Estimates for ideal, clean interfaces

film of TiB(101) (Pnma) on Sr2NBr(0001) (R-3m) by ML-predicted r2SCAN+rVV10 (remark: this method failed a lab check: work of separation) -> work of separation 0.94 J m⁻²
film of NdGa2(0001) (P6/mmm) on ZrIr3(111) (Pm-3m) by ML-predicted r2SCAN+rVV10 -> work of separation 3.75 J m⁻²
film of ZrGe2(001) (Cmcm) on RbF(100) (Fm-3m) by ML-predicted r2SCAN+rVV10 (remark: this method failed a lab check: work of separation) -> work of separation 0.8 J m⁻²
Im-3m Ta(100) on P63/mmc Cd(10-11) by ML-predicted r2SCAN+rVV10 -> work of separation 2.78 J m⁻²
I-4 Zr3Te(110) on Pm-3m SrZrO3(110) by ML-predicted r2SCAN+rVV10 (remark: this method failed a lab check: work of separation) -> work of separation 2.15 J m⁻²
P6/mmm HfB2(0001) on Fm-3m ZrN(100) by ML-predicted r2SCAN+rVV10 -> work of separation 3.19 J m⁻²
film of SrCuAs(10-10) (P63/mmc) on MgSiAs2(001) (I-42d) by ML-predicted r2SCAN+rVV10 -> work of separation 1.44 J m⁻²
film of Cr(111) (Im-3m) on ZrRu(110) (Pm-3m) by ML-predicted r2SCAN+rVV10 -> work of separation 3.61 J m⁻²
Pd(001) on top of fluorite-type CoSi2(110) by ML-predicted r2SCAN+rVV10 (remark: this method has passed no lab check, and failed one on pairs that react) -> work of separation 4.22 J m⁻²
film of Pa(110) (I4/mmm) on FeAl6(001) (Cmcm) by ML-predicted r2SCAN+rVV10 -> work of separation 3.21 J m⁻²
film of Mg2SiO4(100) (Pnma) on CdAs2(110) (I4122) by ML-predicted r2SCAN+rVV10 -> work of separation 0.97 J m⁻²
film of Mo3Si(100) (Pm-3n) on TaO2(100) (P42/mnm) by ML-predicted r2SCAN+rVV10 -> work of separation 2.6 J m⁻²